{"compound": "HfCo/AlN (000-1) metal-semiconductor junction", "method": "ML-r2SCAN with HSE06 band edges", "remark": "this method failed a lab check", "electron barrier [eV]": 2.15}
{"compound": "Pt3Sn/ZnO (0001) metal-semiconductor junction", "method": "ML-r2SCAN with HSE06 band edges", "remark": "this method failed a lab check", "electron barrier [eV]": 0.48}
{"compound": "VPd2/H-terminated diamond (110) metal-semiconductor junction", "method": "ML-r2SCAN with HSE06 band edges", "remark": "this method failed a lab check", "electron barrier [eV]": 4.85}
{"compound": "Pd3B/GaN (0001) metal-semiconductor junction", "method": "ML-r2SCAN with HSE06 band edges", "remark": "this method failed a lab check", "electron barrier [eV]": 1.22}
{"compound": "ZrPd3/Si (111) metal-semiconductor junction, with Pt segregation", "method": "ML-r2SCAN with HSE06 band edges", "remark": "this method failed a lab check", "electron barrier [eV]": 0.64}
{"compound": "α-FeSi2/6H-SiC (0001) metal-semiconductor junction", "method": "ML-r2SCAN with HSE06 band edges", "remark": "this method failed a lab check", "electron barrier [eV]": 0.86}
{"compound": "CuAl/Si (111) metal-semiconductor junction", "method": "ML-r2SCAN with HSE06 band edges", "remark": "this method failed a lab check", "electron barrier [eV]": 0.59}
{"compound": "TiZn3 on BAs(110)", "method": "ML-r2SCAN with HSE06 band edges", "remark": "this method failed a lab check", "electron barrier [eV]": 1.39}
{"compound": "Zr3Ir on c-BN(001)", "method": "ML-r2SCAN with HSE06 band edges", "remark": "this method failed a lab check", "electron barrier [eV]": 3.50}
{"compound": "Pt2Sn3/Ge (001) metal-semiconductor junction", "method": "ML-r2SCAN with HSE06 band edges", "remark": "this method failed a lab check", "electron barrier [eV]": 0.69}
{"compound": "PdBi2/Ge (110) metal-semiconductor junction", "method": "ML-r2SCAN with HSE06 band edges", "remark": "this method failed a lab check", "electron barrier [eV]": 0.63}
{"compound": "NiAl/SiGe (001) metal-semiconductor junction", "method": "ML-r2SCAN with HSE06 band edges", "remark": "this method failed a lab check", "electron barrier [eV]": 0.64}